Properties predicted by machine learning for materials that may not exist (not calculations):

When Pmc21 ScAlN2(010) [wurtzite (10-10)] on Pnma Sb2Se3(100) is calculated with ML-r2SCAN+rVV10 with HSE06 band edges, the ΔEv (ScAlN₂ relative to Sb₂Se₃) is -0.73 eV. When cubic CdTe(110)/cubic ZnRh₂O₄(110), coincidence cell 2 is calculated with ML-r2SCAN+rVV10 with HSE06 band edges, the ΔEv (CdTe relative to ZnRh₂O₄) is 0.48 eV. We ran ML-r2SCAN+rVV10 with HSE06 band edges on Fm-3m RbF(100) on F-43m BP(110) and found that its ΔEv (RbF relative to BP) is -1.38 eV. When orthorhombic Cs₂Se₃(010)/SiO₂(101) (P4₁2₁2) is calculated with ML-r2SCAN+rVV10 with HSE06 band edges, the ΔEv (Cs₂Se₃ relative to SiO₂) is 4.10 eV.